Calculated results with some random noise added

Task: estimate the approximate HSE06 result for In on the Zn site paired with a Zn vacancy in the -1 charge state in ZnS (F-43m) (zinc-blende).
Answer: hopping barrier for long-range diffusion (in all three dimensions) 1.44 eV

Q: What does approximate r2SCAN give for Zr in interstitial configuration in charge state +1 in GaAs (F-43m) (zinc-blende, unpaired electrons: 3) (remark: If the spin changes on the way, to 1 unpaired electrons, the barrier in r2SCAN could be as low as 1.26 eV)?
A: The diffusion barrier (in all three dimensions) is 1.6 eV.

Task: estimate the approximate r2SCAN result for Co interstitial in charge state +1 in Cu2O (cuprite, unpaired electrons: 2) (remark: The search reached its limit of time before it had tried every likely hop, so a lower path is likelier than usual).
Answer: migration barrier (in all three dimensions) 1 eV

Task: estimate the approximate r2SCAN result for P_N bound to a nearest-neighbour N vacancy [+1] in wurtzite GaN.
Answer: migration barrier (in all three dimensions) 4.67 eV